ML-r2SCAN meta-GGA gives Hg [Fm-3m] a resistivity at 300 K of 21 μΩ cm. ML-r2SCAN+rVV10 with HSE06 band edges gives cubic perovskite RbCaF3(110) on a rhombohedral MnTiO3(10-14) substrate a valence offset (film less substrate) of -4.0 eV.